Output of a DFT surrogate for possibly hypothetical materials (not first-principles results).

* orthorhombic Nb₂Pd₃Se₈ (Pbam, orthorhombic): ML-DFT-r2SCAN electron density of states mass 1.19 m_e